Machine-learning estimates, not calculations

Crystal	Space group	Case	Functional	Result
Si	Fd-3m	Ag migration by the interstitial mechanism, diamond-cubic, charge +2	ML-estimated DFT-r2SCAN	migration barrier 0.5 eV
HfZrO₄ (HZO)	Pc	In_{Zr}-In_{Zr}, atomically ordered alloy	surrogate DFT-HSE06	binding energy of the complex (neutral pair from neutral constituents, energy released on pairing) 0.92 eV
beta-Ga2O3	C2/m	vacancy of O next to interstitial Co	surrogate DFT-HSE06	binding energy of the complex ((Va_{O}-Coᵢ)[4+] from Va_{O}[2+] + Coᵢ[2+], energy released on pairing) -1.26 eV
diamond-cubic carbon	Fd3̄m	diffusion of the I_{C}-Va_{C} complex, q = +1	ML-DFT-r2SCAN	migration barrier 10.32 eV
monoclinic HfO2	P21/c	Mg on Hf's site next to interstitial Na	surrogate DFT-HSE06	binding energy of the complex (neutral pair from neutral constituents, energy released on pairing) 4.78 eV
4H-silicon carbide	P6₃mc	interstitial vanadium diffusion, q = 0	ML-DFT-r2SCAN	migration barrier 2.68 eV
diamond-cubic germanium	Fd3̄m	diffusion of the H_{Ge}-Va_{Ge} complex, q = -1	surrogate DFT-r2SCAN	migration barrier 1.32 eV
beta-silicon nitride	-	O_{N}-Al_{Si}	ML-DFT-HSE06	binding energy of the complex ((Al_{Si}-O_{N})[0] from Al_{Si}[1-] + O_{N}[1+], energy released on pairing) 1.3 eV
bulk 2H-molybdenum disulfide	P6₃/mmc	interstitial calcium (Caᵢ) diffusion, q = +2	ML-predicted DFT-HSE06	migration barrier 1.35 eV
rutile (titanium dioxide)	-	Si_{Ti}-B_{Ti}	estimated DFT-HSE06	binding energy of the complex (Fermi level at the host's own trapped hole's level, energy released on pairing) 0.57 eV
A-type lanthanum oxide	-	Re_{La}-N_{O}	surrogate DFT-HSE06	binding energy of the complex ((N_{O}-Re_{La})[1+] from N_{O}[1-] + Re_{La}[2+], energy released on pairing) 1.32 eV
HfSiO4	I41/amd	P migration by the vacancy mechanism, zircon-type, on O's site, paired with a vacancy of O, charge +1	ML-DFT-r2SCAN	migration barrier 2.54 eV